{"formula": "orthorhombic ScPt3", "sg": "No. 44", "xc": "ML-r2SCAN meta-GGA", "remark": "without LO-TO splitting", "highest optical phonon frequency at Γ [cm⁻¹]": 239}